Estimates for ideal, clean interfaces

{"formula": "cubic Nb₃Al₂C (100)/tetragonal Ti₅Se₄ (110) junction", "xc": "ML-r2SCAN+rVV10", "work of separation [J/m²]": 2.2}
{"formula": "trigonal MgI₂ (0001)/rhombohedral Bi₂Te₂S (0001) junction", "xc": "ML-r2SCAN+rVV10", "work of separation [J/m²]": 0.2}
{"formula": "Fd-3m LuRh2(100) on P63/mmc MoTe2(0001)", "xc": "ML-r2SCAN+rVV10", "remark": "this method failed a lab check: work of separation", "work of separation [J/m²]": 1.3}
{"formula": "cubic ZnS (110)/trigonal Ge₂Sb₂Te₅ (0001) junction", "xc": "ML-r2SCAN+rVV10", "work of separation [J/m²]": 0.3}
{"formula": "P4/mmm CoPt(001) on Fd-3m YPt2(111)", "xc": "ML-r2SCAN+rVV10", "work of separation [J/m²]": 3.9}
{"formula": "orthorhombic Pd₂B (110)/hexagonal ZnO (10-10) junction", "xc": "ML-r2SCAN+rVV10", "remark": "this method failed a lab check: work of separation", "work of separation [J/m²]": 1.4}
{"formula": "P4/mmm FeNi(001) on Fm-3m K2PdCl6(111)", "xc": "ML-r2SCAN+rVV10", "remark": "this method failed a lab check: work of separation", "work of separation [J/m²]": 1.7}
{"formula": "cubic ScNiBi (110)/cubic CsAu (110) junction", "xc": "ML-r2SCAN+rVV10", "work of separation [J/m²]": 1.2}
{"formula": "cubic Nb₃Sn (111)/hexagonal ThNi₂ (10-10) junction", "xc": "ML-r2SCAN+rVV10", "work of separation [J/m²]": 4.5}
{"formula": "I41/amd Sn(101) on P-3m1 Er2O2Se(0001)", "xc": "ML-r2SCAN+rVV10", "remark": "this method failed a lab check: work of separation", "work of separation [J/m²]": 0.7}
{"formula": "orthorhombic NdScO₃ (001)/orthorhombic LaLuO₃ (100) junction", "xc": "ML-r2SCAN+rVV10", "work of separation [J/m²]": 2.8}
{"formula": "Pm-3n V3Sn(100) on Fm-3m LaH2(111)", "xc": "ML-r2SCAN+rVV10", "work of separation [J/m²]": 2}
{"formula": "Na₂O (111) with a Ba (110) overlayer", "xc": "ML-r2SCAN+rVV10", "remark": "this method failed a lab check: a work of adhesion's change between two substrates", "work of separation [J/m²]": 0.4}
{"formula": "orthorhombic Cs₂S (100)/hexagonal AlN (11-20) junction", "xc": "ML-r2SCAN+rVV10", "work of separation [J/m²]": 0.5}
{"formula": "hexagonal WC (10-10)/cubic PdSb₂ (100) junction", "xc": "ML-r2SCAN+rVV10", "work of separation [J/m²]": 1.8}
{"formula": "cubic ZnTe (111)A/monoclinic Ga₄GeO₈ (20-1) junction", "xc": "ML-r2SCAN+rVV10", "work of separation [J/m²]": 0.9}